Properties predicted by machine learning for known or invented materials (not calculations)

Compound & Method & Remark & Unrelaxed work of separation [J/m²] \\
\hline
crystalline IrTa/amorphous HfSiO$_4$, with 2 interfacial O atoms per nm² & ML-r²SCAN & a learned potential made the glass & 2.29 \\
CaNb on amorphous HfO2 & ML-r²SCAN & a learned potential made the glass & 2.85 \\